# Machine-learning estimates

| Crystal | Space group | System | Functional | Formation energy E<sub>f</sub> [eV] |
|---|---|---|---|---|
| rhombohedral KLaMgCr<sub>2</sub>O<sub>7</sub> | R-3c | neutral magnesium vacancy (V<sub>Mg</sub>), Mg-rich | ML-r2SCAN+U | 6.7 |
| hexagonal MnPdAs (manganese palladium arsenide) | P-62m | neutral palladium vacancy (V<sub>Pd</sub>), Pd-rich | ML-DFT (r2SCAN) | 0.7 |
| Ho3YN4 | Cmmm | neutral N vacancy, N-rich | ML-DFT (r2SCAN) | 3.1 |
| tetragonal Ga<sub>6</sub>B<sub>2</sub>SbP<sub>7</sub> | I4<sub>1</sub>cd | neutral gallium vacancy (V<sub>Ga</sub>), Ga-rich | ML-DFT (r2SCAN) | 3.3 |
| tetragonal Ti<sub>5</sub>Ru<sub>2</sub>O<sub>2</sub> (titanium ruthenium oxide) | I4/mmm | neutral oxygen vacancy (V<sub>O</sub>), O-rich | ML-DFT (r2SCAN) | 5.6 |
| monoclinic MoZr<sub>4</sub>N<sub>5</sub> (molybdenum zirconium nitride) | C2/m | neutral nitrogen vacancy (V<sub>N</sub>), N-rich | ML-DFT (r2SCAN) | 2.2 |
| Sr6AlSi2 | C2/m | neutral Si vacancy, Si-rich | ML-DFT (r2SCAN) | 1.5 |
| triclinic Bi<sub>21</sub>B<sub>3</sub>O<sub>8</sub> | P-1 | neutral bismuth vacancy (V<sub>Bi</sub>), Bi-rich | ML-DFT (r2SCAN) | 0.5 |